Surrogate-model predictions

Crystal & Space group & Case & Theory & Remark & Result \\
\hline
monoclinic hafnia & - & Te$_{\mathrm{O}}$-F$_{\mathrm{O}}$ pair & surrogate HSE06 & shallow levels aren't counted & (7+/5+) charge transition level above the VBM 0.69 eV \\
alpha-aluminum oxide & R$\bar{3}$c, No. 167 & Cl$_{\mathrm{i}}$-As$_{\mathrm{O}}$ pair & surrogate HSE06 & shallow levels aren't counted & (+/0) charge transition level above the VBM 3.15 eV \\
wurtzite gallium nitride & - & P$_{\mathrm{Ga}}$-Hf$_{\mathrm{Ga}}$ pair & ML-HSE06 & shallow levels aren't counted & (3+/+) charge transition level above the VBM 2.33 eV \\
calcium fluoride & Fm$\bar{3}$m, No. 225 & La$_{\mathrm{Ca}}$-As$_{\mathrm{Ca}}$ pair & surrogate HSE06 & shallow levels aren't counted & (0/2-) charge transition level above the VBM 7.49 eV \\
zinc-blende Si$_{0.5}$Ge$_{0.5}$ & F$\bar{4}$3m, No. 216 & C$_{\mathrm{i}}$-H$_{\mathrm{Ge}}$ pair, an ordered alloy & ML-estimated HSE06 & shallow levels aren't counted & (0/-) charge transition level above the VBM 0.59 eV \\
beta-Ga2O3 & C2/m & Mo on Ga's site next to Y on Ga's site & ML-predicted HSE06 & shallow levels aren't counted & (+/0) charge transition level above the VBM 3.14 eV \\
zinc-blende gallium arsenide & F$\bar{4}$3m, No. 216 & N$_{\mathrm{As}}$-C$_{\mathrm{Ga}}$ pair & ML-estimated HSE06 & shallow levels aren't counted & (+/0) charge transition level above the VBM 0.81 eV \\
monoclinic ZrO2 & P21/c & Ca on Zr's site next to Li on Zr's site & ML-predicted HSE06 & shallow levels aren't counted & (-/3-) charge transition level above the VBM 1.63 eV \\
CuAu-I ordered InGaAs2 & P-4m2 & Si on As's site next to interstitial Mn, an ordered alloy & ML-estimated HSE06 & shallow levels aren't counted & (+/0) charge transition level above the VBM 0.56 eV \\
4H-silicon carbide & - & Mg$_{\mathrm{Si}}$-In$_{\mathrm{C}}$ pair & ML-HSE06 & shallow levels aren't counted & (2+/+) charge transition level above the VBM 0.28 eV \\
zinc-blende aluminum arsenide & F$\bar{4}$3m, No. 216 & Na$_{\mathrm{i}}$-Va$_{\mathrm{Al}}$ pair & ML-HSE06 & shallow levels aren't counted & (-/2-) charge transition level above the VBM 0.81 eV \\
zinc-blende gallium phosphide & F$\bar{4}$3m, No. 216 & Ni$_{\mathrm{i}}$-Va$_{\mathrm{P}}$ pair & surrogate HSE06 & shallow levels aren't counted & (2-/3-) charge transition level above the VBM 2.13 eV \\
ceria (CeO2) & Fm-3m & Ag on Ce's site next to Re on Ce's site & surrogate HSE06 & shallow levels aren't counted & (-/2-) charge transition level above the VBM 3.05 eV \\
α-quartz silica & P3$_{2}$21, No. 154 & Li$_{\mathrm{i}}$-H$_{\mathrm{i}}$ pair & ML-HSE06 & shallow levels aren't counted & (2+/0) charge transition level above the VBM 3.59 eV \\
2H-molybdenum disulphide & - & Sr$_{\mathrm{Mo}}$-Sn$_{\mathrm{Mo}}$ pair & surrogate HSE06 & shallow levels aren't counted & (0/-) charge transition level above the VBM 0.22 eV \\
cassiterite (tin dioxide) & - & Fe$_{\mathrm{i}}$-Zr$_{\mathrm{Sn}}$ pair & ML-HSE06 & shallow levels aren't counted & (2+/+) charge transition level above the VBM 1.95 eV \\